Machine-learned estimates follow: all values approximate what the named method would give, and none is a calculation or measurement. Some random noise has been added.

In ML-r2SCAN, the relaxed film-substrate work of separation associated with the Al(001)/Al2O3(0001) (corundum structure) boundary decorated with 6.1e14 Zr atoms per square centimetre (remark: not checked against measurements) is 1.6 J/m2.
Estimated segregation energy (final minus initial energy as the dopant leaves the semiconductor interior for the best interface site) for substitutional Al on the Si site located at the Si(001)/Ti2Ga3 boundary (remark: an idealized interface) (ML-r2SCAN): -1.4 eV.
Estimated total vacancy-dopant binding energy for the SeSb3V cluster in germanium (remark: all defects neutral) (ML-HSE06): 6.78 eV.
With the ML-HSE06 functional, the interstitial-to-cluster binding energy for the Co interstitial bound to a vacancy whose nearest neighbours include two Si in germanium (remark: all defects neutral) works out to about 4.5 eV.
The entry for Al(001) in contact with MgO(001) (rock salt structure) across an interface containing C at 1/3 monolayer coverage (remark: this method failed a lab check: a work of adhesion's change between two substrates) records the ML-r2SCAN+rVV10 work of separation after relaxation as about 0.5 J/m2.
